Neither calculated nor measured, every value below is a machine-learned model's estimate of what the named method would find. Some random noise has been added.

In the case of a single Cl interstitial trapped by a vacancy whose nearest neighbours include one S in Ge, the interstitial binding energy (relative to the existing neutral cluster and a distant neutral interstitial, positive if bound) from surrogate HSE06 is about 2.7 eV.
For reference, the surrogate HSE06 sequential binding energy (energy with which the preformed neutral cluster holds one further neutral interstitial) for an extra Cr atom between lattice sites bound to a complex of one vacancy and two Ge on adjoining lattice sites in Si (Fd-3m) is 3.1 eV.
The table lists the surrogate HSE06 incremental interstitial binding energy for an extra Nb atom between lattice sites bound to a complex of one vacancy and two Zn on adjoining lattice sites in germanium (remark: all defects neutral) as 2.4 eV.
System: the Au interstitial and the Pt_i defect in adjacent positions in the SiGe, ordered as zinc blende (the real alloy is random) lattice; functional: surrogate HSE06; defect-pair binding energy (all species neutral, positive for attraction): 1.7 eV.
